Au2Ca7Pd2Sr (C2/c), neutral gold-site vacancy | ML-r2SCAN | net moment change per monovacancy (ΔM_vac): 0.00 Bohr magnetons
MgSb4Te7 (P-3m1), neutral Te vacancy | ML-r2SCAN+rVV10 | net moment change per monovacancy (ΔM_vac): 0.00 Bohr magnetons
Hf3In2NiPt2Sb (Imm2), neutral indium-site vacancy | ML-r2SCAN | net moment change per monovacancy (ΔM_vac): 0.00 Bohr magnetons
GeLaSe3 (P21/c), neutral selenium-site vacancy | ML-r2SCAN+rVV10 | net moment change per monovacancy (ΔM_vac): 0.00 Bohr magnetons
La2SbSe (R-3m), neutral selenium-site vacancy | ML-r2SCAN+rVV10 | net moment change per monovacancy (ΔM_vac): 0.01 Bohr magnetons
Cl8LaNaPb2 (P2/m), neutral chlorine-site vacancy | ML-r2SCAN+rVV10 | net moment change per monovacancy (ΔM_vac): 0.99 Bohr magnetons
zinc-blende indium nitride, neutral nitrogen-site vacancy | ML-r2SCAN | net moment change per monovacancy (ΔM_vac): 0.00 Bohr magnetons
BiSc6Se3 (P21/m), neutral selenium-site vacancy | ML-r2SCAN | net moment change per monovacancy (ΔM_vac): 0.01 Bohr magnetons
C12H15NO8S (P21), neutral oxygen-site vacancy | ML-r2SCAN | net moment change per monovacancy (ΔM_vac): 0.00 Bohr magnetons
Ni4O13U2 (C2/m), neutral oxygen-site vacancy | ML-r2SCAN+U | net moment change per monovacancy (ΔM_vac): 1.52 Bohr magnetons
Mn4Pt9O18 (P-1), neutral O vacancy | ML-PBEsol | net moment change per monovacancy (ΔM_vac): 0.01 Bohr magnetons
HfN2Zr (R-3m), neutral nitrogen-site vacancy | ML-r2SCAN | net moment change per monovacancy (ΔM_vac): 0.00 Bohr magnetons
CsHf3N4 (R-3m), neutral nitrogen-site vacancy | ML-r2SCAN | net moment change per monovacancy (ΔM_vac): 0.00 Bohr magnetons
Be4O7PbTi (P63mc), neutral oxygen-site vacancy | ML-r2SCAN | net moment change per monovacancy (ΔM_vac): 0.00 Bohr magnetons
FeNiMo6 (P4/mmm), neutral Fe vacancy | ML-r2SCAN | net moment change per monovacancy (ΔM_vac): 1.34 Bohr magnetons
Hg3Rb2Te4 (Ibam), neutral tellurium-site vacancy | ML-r2SCAN+rVV10 | net moment change per monovacancy (ΔM_vac): 0.00 Bohr magnetons
PdCo2Se4 (Fd-3m), neutral Se vacancy | ML-r2SCAN+rVV10 | net moment change per monovacancy (ΔM_vac): 0.00 Bohr magnetons
In3SSe4 (P-4m2), neutral indium-site vacancy | ML-r2SCAN+rVV10 | net moment change per monovacancy (ΔM_vac): 0.00 Bohr magnetons
InAg (Pm-3m), neutral In vacancy | ML-r2SCAN | net moment change per monovacancy (ΔM_vac): 0.00 Bohr magnetons
PtB2 (Fm-3m), neutral B vacancy | ML-r2SCAN | net moment change per monovacancy (ΔM_vac): -0.01 Bohr magnetons
Al2MoAuSeS4 (R-3), neutral Mo vacancy | ML-r2SCAN | net moment change per monovacancy (ΔM_vac): 0.01 Bohr magnetons
ScCeAs (Cmmm), neutral As vacancy | ML-r2SCAN | net moment change per monovacancy (ΔM_vac): 0.40 Bohr magnetons
BaCoNiO5 (P-1), neutral O vacancy | ML-r2SCAN | net moment change per monovacancy (ΔM_vac): 0.38 Bohr magnetons
AuCr8Ga40La7 (I41md), neutral chromium-site vacancy | ML-r2SCAN | net moment change per monovacancy (ΔM_vac): 2.52 Bohr magnetons